Estimates, from a fitted model

Columns: ML-estimated energy of formation [eV per atom]; ML-estimated total thermal conductivity [W m⁻¹ K⁻¹]; ML-estimated bulk modulus [GPa]
NdIr, -0.61 22.9 108
Ru₃C (Pnma), 0.07 19.1 307
Si2Pd, -0.33 29.5 139
Cs₃Cd₉BSb₆As₂, -0.24 0.65 28.4
Mn₆FeO₁₃, -1.84 7.4 173
C₅Te₆, 0.65 3.60 15.9
H6SbC4IN2F6, -0.78 1.10 10.0
Al₂P₃IO₁₀, -2.69 3.48 46.6
NdCd₃Cl₆Br₃, -1.62 0.58 25.2
Fe₃Mo₂H₂O₉, -1.67 2.68 78
SnZn₂, -0.01 51 57
Tl₃S₂, -0.32 0.71 20.6
CdO2, -0.84 5.7 131
Ni(AlH₄)₂, -0.02 9.8 34.2